ML estimates for real and hypothetical materials (not first-principles results).

## Mg2Al2SeS3 (C2)
ML-r2SCAN meta-GGA results
maximum shear piezoelectric response d$_{shear}$: 10.7 pC/N

## monoclinic AlCsP$_{2}$S$_{7}$ (No. 5)
ML-r2SCAN+rVV10 and r2SCAN results
maximum shear piezoelectric response d$_{shear}$: 17.0 pC/N

## tetragonal Be$_{3}$MgO$_{4}$ (No. 121)
ML-r2SCAN meta-GGA results
maximum shear piezoelectric response d$_{shear}$: 4.0 pC/N

## triclinic AlRuMn$_{2}$O$_{6}$ (No. 1)
ML-r2SCAN+U and HSE06 results
maximum shear piezoelectric response d$_{shear}$: 13.1 pC/N

## monoclinic Ba$_{3}$Te$_{2}$Se (No. 9)
ML-r2SCAN+rVV10 and r2SCAN results
maximum shear piezoelectric response d$_{shear}$: 5.0 pC/N

## rhombohedral GeBi$_{2}$Te$_{4}$ (No. 160)
ML-r2SCAN+rVV10 and r2SCAN results
maximum shear piezoelectric response d$_{shear}$: 24.3 pC/N

## cubic ordered Mg$_{0.75}$Cd$_{0.25}$Te (No. 215)
ML-r2SCAN+rVV10 and r2SCAN results
maximum shear piezoelectric response d$_{shear}$: 7.0 pC/N

## orthorhombic Ga$_{2}$Te$_{2}$Se (No. 23)
ML-r2SCAN+rVV10 and r2SCAN results
maximum shear piezoelectric response d$_{shear}$: 8.7 pC/N